Approximate values: calculated results with some random noise added.

We report the approximate HSE06 binding energy of the complex for E_F at the CBM (energy released on pairing) for a N–C defect pair (N_Si–C_Si) in diamond cubic elemental silicon (Fd-3m) as 0.67 eV.
We consider a vacancy–Hf defect pair (V_Ge–Hf_Ge) in α-quartz germanium(IV) oxide (remark: the host may rearrange around Hf_Ge–v_Ge(+1); v_Ge can rearrange into a lower defect), for which the approximate HSE06 binding energy of the complex for Hf_Ge• + V_Ge× → (Hf_Ge-V_Ge)• (energy released on pairing) is about 2.19 eV.
The binding energy of the complex for Ga_Zn• + Hᵢ• → (Ga_Zn-Hᵢ)•• (energy released on pairing) that approximate HSE06 assigns to Ga on Zn's site next to interstitial H in wurtzite ZnO (P63mc) is about -0.69 eV.
If approximate HSE06 is used for a vacancy–F defect pair (V_O–F_O) in wurtzite beryllium monoxide, the resulting binding energy of the complex for F_O′ + V_O× → (F_O-V_O)′ (energy released on pairing) is about 1.04 eV.
The predicted binding energy of the complex for E_F at the VBM (energy released on pairing) for Be on Ga's site next to Zn on Ga's site in wurtzite GaN (P63mc) (remark: the host may rearrange around Be_Ga–Zn_Ga(+1)), using approximate HSE06, is about 0.92 eV.
The short answer is that the approximate HSE06 binding energy of the complex for Al_Zn• + Cl_S• + 2 e⁻ → (Al_Zn-Cl_S)× (energy released on pairing) for a Cl–Al defect pair (Cl_S–Al_Zn) in zinc blende ZnS (F-43m) (remark: the host may rearrange around Al_Zn–Cl_S(0)) is 0.67 eV.
For a H–F defect pair (Hᵢ–F_O) in zircon-type hafnium(IV) silicate, approximate PBE0 gives the binding energy of the complex for F_O• + Hᵢ• → (F_O-Hᵢ)•• (energy released on pairing) as about -0.4 eV.
In approximate PBE0, the binding energy of the complex for La_Hf′ + V_O× → (La_Hf-V_O)′ (energy released on pairing) associated with a vacancy–La defect pair (V_O–La_Hf) in hafnium(IV) oxide (Pca2₁) is 0.30 eV.
In approximate HSE06, the binding energy of the complex for Ca_La′ + N_O× → (Ca_La-N_O)′ (energy released on pairing) associated with Ca on La's site next to N on O's site in rhombohedral LaAlO3 (R-3c) is 0.6 eV.
In the case of Lu on Hf's site next to Si on Hf's site in monoclinic HfO2 (P21/c), the binding energy of the complex for E_F at midgap (energy released on pairing) from approximate HSE06 is 0.1 eV.
